These notes report only estimates from a machine-learned model of what the named methods would give, not calculations or measurements. Some random noise has been added.

If ML-predicted r²SCAN+rVV10 is used for a film of Au(111) on NbN(001) with 6.6 atoms of fluorine per square nanometre at the interface (remark: this method has passed no lab check, and failed one on pairs that react), the resulting relaxed separation work is 0.2 J/m^2.
In ML-predicted HSE, the pair binding energy (neutral pair from neutral constituents, positive if bound) associated with Bi on S's site next to interstitial Cu in 2H-MoS2 (P63/mmc) is 1.4 eV.
The ML-predicted HSE data give the cumulative binding energy for the vacancy-dopant cluster BeBi2V in α-Ge (remark: all defects neutral) as 4.0 eV.
Estimated binding energy (positive if they attract) (between neutral defects) for a Cr_Ge-Co_Ge pair in germanium (ML-predicted HSE): 1.2 eV.
This section concerns the CuZn(110)/WSi$_{2}$(001) junction incorporating 6.5 atoms of carbon per square nanometre (remark: not checked against measurements), whose relaxed film-substrate work of separation in ML-predicted r²SCAN is 1.4 J/m^2.
The ML-predicted r²SCAN functional places the segregation energy (best interface site versus semiconductor bulk, negative values favour pile-up) for the lithium interstitial at the Ge(111) face beneath a layer of Sn (remark: an idealized interface) at about -0.7 eV.
ML-predicted r²SCAN predicts the interfacial work of separation for the Au(111)/C49-type TiSi$_{2}$(001) junction incorporating an amount of carbon equivalent to 0.88 ML (remark: not checked against measurements) to be about 1.2 J/m^2.
The ML-predicted HSE value of the binding energy (positive if they attract) (between neutral defects) for a S–In defect pair (Sᵢ–In_Al) in alpha-Al₂O₃ (R-3c, #167) is about 1.3 eV.
Our ML-predicted HSE estimate of the binding energy (positive if they attract) (between neutral defects) for the (Pd_Ge + Nb_i) complex in zinc-blende SiGe (ordered alloy phase) is 1.8 eV.
